Estimates from a network trained on simulations for known or invented materials.

Crystal, Space group, Method, Spin-splitting coefficient αVB [eV Å]
Ca1 N2 Sn1, No. 166, ML-r²SCAN + SOC, 0.000